Estimates for ideal, clean interfaces

Hf(0001) in contact with N-terminated antiperovskite-structured Ti₃AlN(001); ML-estimated r2SCAN+rVV10 (remark: this method has passed no lab check, and failed one on pairs that react); work of separation 3.7 J/m²
hexagonal Co(101̄0) on top of orthorhombic InI(111); ML-estimated r2SCAN+rVV10 (remark: this method failed a lab check: work of separation); work of separation 1.3 J/m²
tetragonal Mn₃Ga(001) on top of antifluorite Rh₂P(100); ML-estimated r2SCAN+rVV10; work of separation 5.3 J/m²
rhombohedral Bi(0001) on top of rhombohedral KNdS₂(101̄1); ML-estimated r2SCAN+rVV10 (remark: this method failed a lab check: work of separation); work of separation 0.3 J/m²
hexagonal LaGa₂(0001) on top of trigonal Ge₂As₂Te₅(0001); ML-estimated r2SCAN+rVV10 (remark: this method failed a lab check: work of separation); work of separation 2.2 J/m²
tetragonal FePt(001) on top of orthorhombic NiGe(001); ML-estimated r2SCAN+rVV10; work of separation 3.3 J/m²
P63/mmc Ti2GaC(0001) on Pnma CaTiO3(100); ML-estimated r2SCAN+rVV10 (remark: this method failed a lab check: work of separation); work of separation 3.2 J/m²
cubic NbO(100) on top of hexagonal SrCuAs(101̄0); ML-estimated r2SCAN+rVV10 (remark: this method failed a lab check: work of separation); work of separation 1.7 J/m²
hexagonal MnAs(101̄0) on top of tetragonal ThOTe(001); ML-estimated r2SCAN+rVV10 (remark: this method failed a lab check: work of separation); work of separation 0.4 J/m²
hexagonal Mg(0001) on top of cubic Si(111); ML-estimated r2SCAN+rVV10 (remark: this method failed a lab check: work of separation); work of separation 2.1 J/m²
Ta(110) on TaN-ended Ta2N(11−21) (ε-Fe2N structure); ML-estimated r2SCAN+rVV10 (remark: this method has passed no lab check, and failed one on pairs that react); work of separation 4.6 J/m²
TiN(001) on YSi(111) (CrB structure); ML-estimated r2SCAN+rVV10 (remark: this method has passed no lab check, and failed one on pairs that react); work of separation 1.2 J/m²
bcc Cr(100) on top of hexagonal WSe₂(0001); ML-estimated r2SCAN+rVV10 (remark: this method failed a lab check: work of separation); work of separation 0.9 J/m²
ζ-Fe2N-type V₂C(010) on top of cubic Ge(110); ML-estimated r2SCAN+rVV10 (remark: this method failed a lab check: work of separation); work of separation 3.3 J/m²
tetragonal Zr₂Ni(211) on top of tetragonal MnGa(001); ML-estimated r2SCAN+rVV10; work of separation 3.8 J/m²
hexagonal GaN(112̄0) on top of cubic RbBr(100); ML-estimated r2SCAN+rVV10; work of separation 0.3 J/m²
cubic LaMg(111) on top of tetragonal CrO₂(110); ML-estimated r2SCAN+rVV10; work of separation 3.5 J/m²
cubic TaN(100) on top of cubic CdTe(100); ML-estimated r2SCAN+rVV10 (remark: this method failed a lab check: work of separation); work of separation 0.7 J/m²
L12 TmIn₃(100) on top of hexagonal Nb₂AlC(101̄0); ML-estimated r2SCAN+rVV10; work of separation 2.1 J/m²
Fd-3m Ti2C(111) on R-3m HgIn(10-14); ML-estimated r2SCAN+rVV10; work of separation 2.8 J/m²
cubic LuRh₂(110) on top of orthorhombic Ru₂Si(010); ML-estimated r2SCAN+rVV10; work of separation 4.3 J/m²
cubic TiC(100) on top of hexagonal WB₂(101̄2); ML-estimated r2SCAN+rVV10; work of separation 2.6 J/m²
R-3m Sb(0001) on R-3 MnTiO3(0001); ML-estimated r2SCAN+rVV10 (remark: this method failed a lab check: work of separation); work of separation 0.6 J/m²
Re(0001) in contact with rock salt-structured ZrN(110); ML-estimated r2SCAN+rVV10 (remark: this method has passed no lab check, and failed one on pairs that react); work of separation 4.1 J/m²